Surrogate-model predictions

Task: estimate the estimated HSE06 result for a complex of interstitial K and W occupying one In site at nearest-neighbour separation in zinc-blende InP [F-43m] (remark: shallow levels aren't counted).
Answer: +4/+3 level, VBM-referenced 0.01 eV

Q: What does ML-predicted HSE06 give for Cu on Ga's site next to In on Ga's site in wurtzite GaN (remark: shallow levels aren't counted)?
A: The location of ε(0/-1) above the valence band edge is 0.71 eV.

Task: estimate the estimated HSE06 result for the Se_O substitutional defect adjacent to the K_i defect in crystalline InGaZnO4, with Ga and Zn ordered in rows (remark: shallow levels aren't counted).
Answer: +3/+2 level relative to the VBM 0.53 eV

Q: What does surrogate r2SCAN give for Bi interstitial in charge state +3 in Sc2O3 [Ia-3] (bixbyite)?
A: The rate-limiting migration barrier is 1.93 eV.

Q: What does ML-HSE06 give for Fe substituting for Ge paired with substitutional Cd on the Ge site at nearest-neighbour distance in rutile GeO2 [P42/mnm] (remark: shallow levels aren't counted)?
A: The E(-2/-3) − E_VBM is 2.52 eV.

Task: estimate the ML-predicted r2SCAN result for Nb(i)(+5) in ZrO2 (tetragonal).
Answer: migration energy 2.99 eV

Task: estimate the surrogate HSE06 result for manganese on the aluminum site paired with an iron atom at an interstitial site in wurtzite AlN (remark: shallow levels aren't counted).
Answer: transition level above valence band (+3/+2) 0.08 eV

Task: estimate the ML-HSE06 result for the first-neighbour pair formed by interstitial Ni and Br substituting for O in monoclinic HfO2.
Answer: binding energy of the pair in charge state +6 -1.65 eV